ML estimates for possibly hypothetical materials:

Sc2AuSn [I-4m2] by ML-r²SCAN -> plasma frequency 3.14 eV
Ir10Cu2CoNb [#99] by ML-r²SCAN -> plasma frequency 4.20 eV
GaCu14Si [#38] by ML-r²SCAN -> plasma frequency 6.12 eV
Ti5Hf4In [P4/mmm] by ML-r²SCAN -> plasma frequency 2.64 eV